Formula & Space group & Case & Functional & Remark & Result \\
\hline
Cu2Au2Bi & P4/mbm & - & ML-r²SCAN & - & ħω_p 6.09 eV \\
SiC(110) (F4̄3m)/cubic ZnSe(110) interface & - & - & ML-r²SCAN+rVV10 with HSE06 band edges & - & hole barrier from SiC into ZnSe -0.23 eV \\
USc₈Zr₂Si₂P₃ & P3̄m1 & neutral V(P) defect, in the phosphorus-rich limit & ML-r²SCAN & - & defect formation energy 4.58 eV \\
crystalline Hf3MoN4 on amorphous HfSiO4 & - & - & ML-r²SCAN & a learned potential made the glass; this method failed a lab check & EWF 4.91 eV \\
amorphous S82Al11Mg7 oxynitride with 33% N & - & - & an ML model of a learned potential & - & mass density 3.11 g/cc \\
amorphous Co63Mg31Ni6 & - & - & ML-r²SCAN & a learned potential made the glass; the modulus is about 15% above a fully relaxed glass's & elastic modulus 100 GPa \\
polonium dioxide & P2₁2₁2₁ & (001) facet, from the bulk band edges & ML-r²SCAN & - & E_vac − E_VBM 6.22 eV \\
SnNbO3 & R3m & (10-11) surface & ML-r²SCAN+rVV10 & - & surface energy γ 0.67 J m⁻² \\